Values estimated by a neural network for possibly hypothetical materials.

ML-r2SCAN+rVV10 predicts that Br2Cl4K2Po (space group I4/m, No. 87) has a formation enthalpy of -1.50 eV per atom.